Predictions of a model fitted to DFT for possibly hypothetical materials (not calculations).

1. orthorhombic potassium metatitanate (K₂TiO₃) (Cmcm), niobium at the titanium position: ML-DD-RSH-CAM (remark: further charges may be stable) transition level above valence band (+1/0) 5.21 eV